Neither calculated nor measured, every value below is a machine-learned model's estimate of what the named method would find. Some random noise has been added.

When interstitial vanadium at the interface of ReSi on Si (111) (remark: an idealized interface) is treated with surrogate DFT (r2SCAN), the segregation energy (best interface site versus semiconductor bulk, negative values favour pile-up) is about -1.56 eV.
Result for a single fluorine interstitial in the interfacial region of Nb₃Pt/Si (110) (remark: an idealized interface), surrogate DFT (r2SCAN) level, segregation energy (energy change on moving the dopant from inside the semiconductor to its most stable interface site): -1.21 eV.
Surrogate DFT (r2SCAN) interfacial segregation energy for an interstitial nickel atom at the interface between La₅Si₃ and Si (100) (remark: an idealized interface): -1.3 eV.
With exchange and correlation described by surrogate DFT (r2SCAN), the segregation energy (minimum dopant energy over interface sites minus its energy within the semiconductor) for substitutional phosphorus on the Si site at the boundary between Si (110) and a film of BaGe₆ (remark: an idealized interface) is about -1.06 eV.
Applied to ZrGe₂ on Ge (110) with chlorine at an interstitial site at the interface (remark: an idealized interface), surrogate DFT (r2SCAN) gives the bulk-to-interface transfer energy (dopant energy at the best interface site minus that in the semiconductor) as -3.76 eV.
